## hexagonal PdTe (0001)/rhombohedral TlBiS2 (10-14), lattice match 2
ML-r²SCAN+rVV10 with HSE06 band edges results
remark: this method failed a lab check
Schottky barrier Φ_n: -0.1 eV

## film of TiSi2 (010) (Cmcm) on cubic MgSe2 (100)
ML-r²SCAN+rVV10 results
remark: this method failed a lab check
ideal work of separation (W_sep): 1.9 J/m2

## La4SSnTe2 [P2/m]
ML-r2SCAN meta-GGA results
modulus of elasticity in shear: 32 GPa

## amorphous Al0.5Mo0.21W0.21Ti0.08
ML-r2SCAN meta-GGA results
remark: a learned potential made the glass
per-atom formation energy: 0.0 eV atom⁻¹

## Ti2Pd3/InP (001) Schottky junction
ML-r2SCAN meta-GGA results
specific interface energy γ_i: 0.0 J/m2

## HfMg3 [P4/mmm]
ML-r2SCAN meta-GGA results
estimated band gap E_g: 0.0 eV

## ErGa3/Si (110) Schottky junction
ML-r2SCAN meta-GGA results
specific interface energy γ_i: 0.7 J/m2

## CoFeHgSi6Zn [R3]
ML-r²SCAN+U results
remark: without LO-TO splitting
highest Γ-point phonon frequency: 440 cm^-1

## B6FeGaHNb6(131) [C2/m]
ML-r2SCAN meta-GGA results
workfunction: 4.3 eV

## Co16Ge29La21V [C2/m]
ML-r2SCAN meta-GGA results
plasma energy: 1.3 eV

## Bi(0001) on IrO2(110) (rutile structure)
ML-r²SCAN+rVV10 results
remark: this method failed a lab check
separation work: 1.6 J/m2

## Au4LaSi2 [Cmmm]
ML-DFT (PBEsol) results
estimated band gap E_g: 0.0 eV